Properties predicted by machine learning for real and hypothetical materials (not first-principles results)

When the (100) Sr9Bi4O3 surface (space group I4mm) (from the bulk band edges) is calculated with ML-DFT (r2SCAN), the ionization potential is 2.87 eV.

When the (11-26) Ba3NiO4 surface (space group R-3c) (from the bulk band edges) is calculated with ML-r2SCAN+U, the ionization potential is 3.16 eV.

We ran ML-hybrid DFT (HSE06) on the (001) BaBe(PO4)I surface (space group I-4m2) (from the bulk band edges) and found that its ionization potential is 7.25 eV.

When the (010) surface of Na2HgGeSe4 (space group Pc) (from the bulk band edges) is calculated with ML-hybrid DFT (HSE06), the ionization potential is 5.93 eV.